# Predictions of a model fitted to DFT for real and hypothetical materials (not calculations)

[ML-r2SCAN+rVV10 shifted to the HSE06 gap] Na2RaS2 in R-3m: birefringence at 589 nm = 0.035
[ML-r2SCAN+rVV10 shifted to the HSE06 gap] Cs3Ba2Gd3Hg3S13 in Pm: birefringence at 589 nm = 0.26
[ML-r2SCAN shifted to the HSE06 gap] Ba5Tl2PbF18 in C2/c: birefringence at 589 nm = 0.0115
[ML-r2SCAN+rVV10 shifted to the HSE06 gap] CeN2O6F2 in P-3m1: birefringence at 589 nm = 0.32
[ML-r2SCAN+rVV10 shifted to the HSE06 gap] CsKTaNbBr12 in Pmma: birefringence at 589 nm = 0.108
[ML-r2SCAN+rVV10 shifted to the HSE06 gap] C14H12P2O2 in C2221: birefringence at 589 nm = 0.157
[ML-r2SCAN+rVV10 shifted to the HSE06 gap] BiAsO3 in Pnma: birefringence at 589 nm = 0.098
[ML-r2SCAN shifted to the HSE06 gap + spin-orbit coupling] BiInS3 in I4/m: birefringence at 589 nm = 0.245